Rough figures, taken from calculations and perturbed at random.

For the O-Sn pair (O_i–Sn_In) in bixbyite In2O3 (Ia-3), we find the approximate DFT-HSE06 E_bind for EF = Ev + Eg/2 (isolated defects minus complex) to be about 0.55 eV.
The short answer is that the approximate r2SCAN+rVV10 with HSE06 band edges valence band step from AlAs to NaBiO3 for sodium bismuthate (0001) on top of aluminum arsenide (110) is -1.99 eV.
The table lists the approximate r2SCAN+rVV10 with HSE06 band edges valence band step from WSSe to WSe2 for a WSSe/tungsten diselenide van der Waals heterostructure (remark: this method failed a lab check: barrier for holes) as about 0.01 eV.
For the highest transition-state energy among solute hops for migration of the In_Au–v_Au pair in Au, the approximate DFT-r2SCAN value is about 0.10 eV.
For the migration barrier in all three dimensions for Sn migration by the vacancy mechanism in Co (P63/mmc, hcp, on Co's site, paired with a vacancy of Co), the approximate DFT-r2SCAN value is 0.83 eV.
Entry for the Si0.5Ge0.5/Si(111) heterojunction with Li incorporated interstitially at the interface (incorporated dose: 0.65x10^14 at/cm2) (remark: the alloy is an ordered stand-in): approximate DFT-r2SCAN E(solute at interface) − E(solute in bulk Si0.5Ge0.5) = 0.03 eV.
